{"compound": "monolayer PtTe2 on ZrN(100)", "method": "ML-r2SCAN+rVV10 with HSE06 band edges", "remark": "this method failed a lab check", "electron Schottky barrier [eV]": 0.6}
{"compound": "Sc (0001)/BiOI monolayer", "method": "ML-r2SCAN+rVV10 with HSE06 band edges", "remark": "this method failed a lab check", "electron Schottky barrier [eV]": -0.8}
{"compound": "NbS2/MoSe2 monolayer", "method": "ML-r2SCAN+rVV10 with HSE06 band edges", "remark": "this method failed a lab check", "electron Schottky barrier [eV]": 1.8}
{"compound": "Ga (010)/PtS2 monolayer", "method": "ML-r2SCAN+rVV10 with HSE06 band edges", "remark": "this method failed a lab check", "electron Schottky barrier [eV]": 1.0}
{"compound": "Sb (01-12)/ZrS2 monolayer", "method": "ML-r2SCAN+rVV10 with HSE06 band edges", "remark": "this method failed a lab check", "electron Schottky barrier [eV]": 0.3}
{"compound": "In (001)/ZrS2 monolayer", "method": "ML-r2SCAN+rVV10 with HSE06 band edges", "remark": "this method failed a lab check", "electron Schottky barrier [eV]": 0.3}
{"compound": "monolayer PtTe2 on In(101)", "method": "ML-r2SCAN+rVV10 with HSE06 band edges", "remark": "this method failed a lab check", "electron Schottky barrier [eV]": 0.6}
{"compound": "Pt (100)/GeS monolayer", "method": "ML-r2SCAN+rVV10 with HSE06 band edges", "remark": "this method failed a lab check", "electron Schottky barrier [eV]": 1.0}
{"compound": "NiAl (110)/BiOBr monolayer", "method": "ML-r2SCAN+rVV10 with HSE06 band edges", "remark": "this method failed a lab check", "electron Schottky barrier [eV]": -0.1}
{"compound": "monolayer Bi2Te3 on Au(111)", "method": "ML-r2SCAN+rVV10 with HSE06 band edges", "remark": "this method failed a lab check", "electron Schottky barrier [eV]": -0.6}
{"compound": "Nb2CS2/MoSi2N4 monolayer", "method": "ML-r2SCAN+rVV10 with HSE06 band edges", "remark": "this method failed a lab check", "electron Schottky barrier [eV]": 1.9}
{"compound": "Ta (111)/WSSe monolayer (S side down)", "method": "ML-r2SCAN+rVV10 with HSE06 band edges", "remark": "this method failed a lab check", "electron Schottky barrier [eV]": 0.7}